Machine-learning estimates for materials that may not exist (not simulated directly).

compound & space group & functional & reflectivity at 450 nm [%] \\
\hline
Sr$_{3}$Dy$_{6}$Ir$_{2}$Rh$_{4}$ & P4$_{2}$/mmc, tetragonal & ML-r²SCAN & 45.2 \\
ScHf$_{2}$NiAg$_{2}$Al$_{3}$ & Amm2, orthorhombic & ML-r²SCAN & 48.2 \\
Sc6Sn5 & Ibam & ML-r²SCAN & 46.6 \\
Sr$_{2}$Ir$_{3}$CuSn$_{4}$ & P$\bar{4}$m2, tetragonal & ML-r²SCAN & 46.4 \\
Ba$_{3}$Al$_{4}$As$_{4}$ & C2/m, monoclinic & ML-r²SCAN & 39.8 \\
TaMn$_{4}$Ru & F$\bar{4}$3m, cubic & ML-r²SCAN & 58.7 \\
Nb$_{3}$Mn$_{3}$B$_{4}$ & Amm2, orthorhombic & ML-r²SCAN & 51.5 \\
AlIr$_{5}$W$_{4}$ & P4/mmm, tetragonal & ML-r²SCAN & 55.5 \\
Ta$_{3}$Pt & Pm$\bar{3}$n, cubic & ML-r²SCAN & 62.9 \\
Ba$_{3}$SrAg & P2$_{1}$/m, monoclinic & ML-r²SCAN & 48.9 \\
CaZn$_{5}$Cd$_{7}$ & Imm2, orthorhombic & ML-r²SCAN & 78.3 \\
CaAu$_{3}$Ga$_{2}$ & C2/m, monoclinic & ML-r²SCAN & 60.0 \\
YCoSi$_{2}$ & Immm, orthorhombic & ML-r²SCAN & 42.5 \\
Sc$_{2}$Ir$_{2}$Si & C2/c, monoclinic & ML-r²SCAN & 44.9 \\
Au3In2Ti & Immm & ML-r²SCAN & 63.4 \\
Y$_{2}$Ni$_{5}$Si$_{3}$ & Ibam, orthorhombic & ML-r²SCAN & 43.9 \\
NiPd$_{6}$Pt & P4/mmm, tetragonal & ML-r²SCAN & 66.3 \\
La$_{2}$PdAu$_{4}$Sn$_{3}$ & P$\bar{4}$m2, tetragonal & ML-r²SCAN & 48.6 \\
Pt$_{2}$ISb$_{3}$ & Pm$\bar{3}$m, cubic & ML-r²SCAN & 53.3 \\
Ti$_{2}$PbMg & P6$_{3}$/mmc, hexagonal & ML-r²SCAN & 47.3 \\
MnAl$_{4}$Fe$_{2}$N$_{6}$ & R$\bar{3}$m, rhombohedral & ML-r²SCAN & 26.0 \\
CaCo5Si3 & Cmcm & ML-r²SCAN & 49.8 \\
In$_{3}$Ga$_{8}$Al$_{3}$ & Immm, orthorhombic & ML-r²SCAN & 86.6 \\
Zn$_{2}$Co$_{7}$Pd$_{7}$ & Ccc2, orthorhombic & ML-r²SCAN & 59.9 \\
V$_{2}$CuC & Cmcm, orthorhombic & ML-r²SCAN & 51.6 \\
La$_{3}$TaAu$_{13}$ & Immm, orthorhombic & ML-r²SCAN & 45.2 \\
Mg7Bi3B2 & Cmmm & ML-r²SCAN+rVV10 & 52.4 \\
Sr$_{3}$Ag$_{9}$Ga$_{2}$ & Immm, orthorhombic & ML-r²SCAN & 68.4 \\
Li12Al4ZnAg9Au & Cccm & ML-r²SCAN & 57.2 \\
HfTi$_{3}$Mg$_{2}$ & P4/mmm, tetragonal & ML-r²SCAN & 55.8 \\
Ba$_{4}$Ca$_{4}$InSnBi & R$\bar{3}$m, rhombohedral & ML-r²SCAN+rVV10 & 40.9 \\
Sc$_{4}$AlGeC$_{2}$ & P$\bar{6}$m2, hexagonal & ML-r²SCAN & 41.5 \\